Neural-network predictions (not simulated directly):

ML-r²SCAN run on In1 Na1 O8 Ti2 Y2 (112) surface (P1), from the bulk band edges finished: E_vac − E_VBM = 4.53 eV
ML-HSE run on Cs1 Sm1 Te3 Zn1 (011) surface (Cmcm), from the bulk band edges (remark: 4f levels left out) finished: E_vac − E_VBM = 5.15 eV
ML-r2SCAN+U run on Mg3 O20 Ti9 (010) surface (P1), from the bulk band edges finished: E_vac − E_VBM = 3.71 eV
ML-HSE run on I6 In1 Sc1 Tl2 (10-14) surface (R3), from the bulk band edges finished: E_vac − E_VBM = 5.71 eV